# Values estimated by a neural network for known or invented materials

crystal & symmetry & theory & shear modulus [GPa] \\
\hline
Nb₅Al₄C₄N₅ & #164 & ML-r2SCAN meta-GGA & 173 \\